* SrRh2O4 in Pnma: ML-r²SCAN electronic dielectric constant 7.9
* Ba3YTa3O12 in R3m: ML-HSE electronic dielectric constant 4.2
* SrCa2N2 in Pbcn: ML-r²SCAN r2SCAN-calculated ε_inf 5.7
* CdAl4O7 in C2/c: ML-HSE electronic dielectric constant 2.8